K3CuTe2 in R-3c, Ni on Cu's site; an ML model of the study of a defect (r2SCAN, against HSE06's band edges) (remark: further charges may be stable); defect formation enthalpy at mid-gap EF under the growth conditions most favourable to the defect 0.8 eV
NaLiC₁₂(112̄1) slab in P6/mmm, hexagonal; ML-r2SCAN; E_vac − EF 3.3 eV
CrTiVSe₄ in P1̄, triclinic; ML-r2SCAN; ΔHf -1.1 eV atom⁻¹
Rb₁₆Co₇Rh(PO₄)₈ in P1, triclinic; ML-r2SCAN; estimated energy gap 1.3 eV
amorphous SiO2/HfO2 with an oxide layer of 50% Li and 50% Te; ML-r2SCAN (remark: a learned potential made the glass; this method failed a lab check; the HfO2 is largely crystalline); threshold voltage shift -0.94 V
AlP₀.₁₂₅As₀.₈₇₅/Al₀.₅In₀.₅As on InP(001); ML-HSE06+SOC (remark: this method failed a lab check); valence-band offset (first layer minus the second layer) -0.1 eV
monolayer h-BN on NiAl(110); ML-r2SCAN+rVV10; rigid work of separation 0.3 J m⁻²
CsK₈Rb₇Zn₁₆Cl₄₈ in C2/c, monoclinic; ML-HSE06; estimated energy gap 5.6 eV
GaAlO₃ in R32, rhombohedral, N substitutional on O (NO), growth conditions giving the lowest defect formation energy; ML-r2SCAN with HSE06 band edges (remark: further charges may be stable); midgap formation energy 2.5 eV
Sr₂SnSe₄ in Ama2, orthorhombic, Se on the Sn site (SeSn); ML-r2SCAN+rVV10 with HSE06 band edges (remark: further charges may be stable); transition level ε(0/-1) measured from the VBM 1.8 eV
Pd₂Ge contact to AlGaN₂ (0001); ML-r2SCAN with HSE06 band edges (remark: this method failed a lab check); Schottky barrier Φn 1.9 eV
BaY₂WTe₆ in P3̄m1, trigonal; ML-r2SCAN; plasma frequency 1.3 eV
LaOs₂ contact to AlSb (001); ML-r2SCAN with HSE06 band edges (remark: this method failed a lab check); Schottky barrier Φn 0.6 eV
Ca2SiO4 in I4/mmm, Sc on Ca's site, in the growth that favours it most; ML-r2SCAN with HSE06 band edges (remark: further charges may be stable); midgap formation energy 0.1 eV
Ti2In5 on GaN(000-1); ML-r2SCAN; γ_int 0.7 J m⁻²
manganese in P4₁32, cubic, dilute Sc impurity; ML-r2SCAN; solution energy relative to the elemental solute 0.1 eV
hafnium disulfide in P6₃/mmc, hexagonal, Fe substitutional on Hf (FeHf); ML-HSE06 (remark: further charges may be stable); transition level ε(0/-1) measured from the VBM 0.4 eV
RbNi4(PO4)3 in Pnnm; ML-HSE06; estimated energy gap 4.8 eV
BaLi₁₂Y₉Sb₃Se₂₆ in P2₁, monoclinic, temperature: 300; ML-r2SCAN+rVV10; direction-averaged phonon thermal conductivity of the isotopically pure crystal at 300 K from the Boltzmann transport equation with r2SCAN 0.9 W m-1 K-1
amorphous SiO₂/PtHf interface; ML-r2SCAN (remark: a learned potential made the glass; this method failed a lab check); effective work function (EWF) 3.8 eV
C₇H₆ClN₅ in P2₁/c, monoclinic; ML-r2SCAN+rVV10; conduction-band effective mass 6 mₑ
SrTiO₃/YLu₀.₇₅Ga₀.₂₅O₃ on KTaO₃(001); an ML model of a dielectric-dependent hybrid+SOC (remark: this method failed a lab check); valence-band offset (first layer minus the second layer) -0.1 eV
amorphous Zr₀.₉Si₀.₁S₁.₇₁N₀.₁₉ gate dielectric on single-layer WS₂; ML-r2SCAN with hybrid band edges (remark: a learned potential made the glass; this method failed a lab check); CBO (insulator relative to the semiconductor) 0.6 eV
potassium dihydrogen phosphate in I4̄2d, tetragonal; ML-r2SCAN; ΔHf -1.9 eV atom⁻¹